# Neural-network predictions (not first-principles results)

ML-HSE06 on a learned potential's paths gives migration of the Ca vacancy in Ca2V3O9 in P2_1, No. 4 (ion charge: 2, path: the easiest) a migration barrier of 1.3 eV. ML-r2SCAN+rVV10 predicts that gallium tin indium oxide glass (Ga0.48Sn0.44In0.08O1.72) (remark: a learned potential made the glass) has a Young's modulus of 128 GPa. ML-r²SCAN predicts that a MgLa/Cd2SeTe (110) Schottky contact has an interface energy of -2.3 J/m². ML-r²SCAN predicts that the (0001) face of BaK6F12 in R-3m, No. 166 (from the bulk band edges) has an ionization potential of 6.8 eV. ML-r2SCAN+U gives ordered Cs0.5K0.5AlNi2O6 in P6_3/m, No. 176 (remark: without LO-TO splitting) a highest zone-center phonon of 788 cm-1. ML-r2SCAN with hybrid band edges gives the GaN/a-Ta0.5Er0.5O1.71N0.19 interface (remark: a learned potential made the glass; this method failed a lab check; 4f levels left out) an electron barrier of 1.4 eV. ML-r²SCAN gives the neutral V(P) defect in Al4CP2 in P-62m, No. 189 (phosphorus-rich environment) a formation energy of 3.1 eV. an ML model of the study of adsorption in HSE06+D4 (starting from r2SCAN's structures) gives the (111) face of NiPd2Hf in P4/mmm, No. 123 an adsorption energy of N by HSE06+D4 of -0.2 eV. ML-r2SCAN+rVV10 with HSE06 band edges predicts that C2/c SrGa4O7 (110) with a Fm-3m ScSb (100) overlayer (remark: this method failed a lab check) has an electron barrier of 0.5 eV. ML-r²SCAN predicts that Y17Fe6SbO36 in P1, No. 1 has a hole mass of 23 m_e. ML-r2SCAN with HSE06 band edges gives Al on Si's site in Ti2Fe4SnSi in P4/mmm (remark: further charges may be stable) a transition level above valence band (0/-1) of 0.1 eV. ML-HSE06+SOC predicts that the In0.3125Ga0.6875As0.75Sb0.25/Al0.625Ga0.375As0.625P0.375 heterojunction, coherently strained to (110)-oriented In0.25Al0.75Sb (remark: this method failed a lab check) has a hole barrier from the first layer into the second of 0.4 eV.